# Predictions of a model fitted to DFT for materials that may not exist (not calculations)

[ML-r2SCAN+rVV10] rhombohedral NaKO in R-3m, (01-12) facet: surface energy γ = 0.46 J m-2
[ML-r2SCAN+rVV10] amorphous In25Ge9Se66 (remark: a learned potential made the glass): mass density (ρ) = 5.07 g/cc
[an ML model of a dielectric-dependent hybrid + SOC] KxAg1−xTaO3 (x = 0.5)/BaxPb1−xTiO3 (x = 0.5), (001) orientation, at the in-plane lattice constant of K0.5Ag0.5TaO3 (remark: this method failed a lab check): CBO (second layer relative to the first layer) = -0.28 eV
[ML-r2SCAN with HSE06 band edges] Mo2B on InGaP2(001) (remark: this method failed a lab check): barrier height ΦBn = 0.77 eV
[ML-r2SCAN+rVV10 with HSE06 band edges] NiAl(110)/TiO2(110) (rutile structure) stack: barrier height ΦBn = 0.35 eV
[ML-HSE06 hybrid DFT] amorphous 55.1SiO2–21.7Y2O3–18.1Ta2O5–5.1Al2O3 (mol%) (remark: a learned potential made the glass): estimated energy gap including band tails = 5.21 eV
[ML-r2SCAN+rVV10] Fm-3m NaCl(110) on P4/nmm NdSF(001) (remark: this method failed a lab check): W_sep = 0.56 J m-2
[ML-r2SCAN meta-GGA] interface between crystalline NbTc and Al2O3, interfacial oxygen 2 nm⁻² (remark: a learned potential made the glass): unrelaxed W_sep = 2.40 J m-2
[ML-r2SCAN meta-GGA] tetragonal CdIn2GeP4 in I-42m: electronic part of the relative permittivity at the r²SCAN level = 10.2
[ML-r2SCAN with HSE06 band edges] Li2NiSe2 in Cmc21, interstitial Se, in the growth that favours it most (remark: further charges may be stable): defect formation energy E^f for a mid-gap Fermi level = 1.39 eV
[ML-HSE06 hybrid DFT] CoNiAs4 in P2/m: estimated band-gap energy = 0.00 eV
[ML-r2SCAN+rVV10 with HSE06 band edges] F-43m CdTe(110) on F-43m InP(100): VBO (film relative to the substrate) = 0.21 eV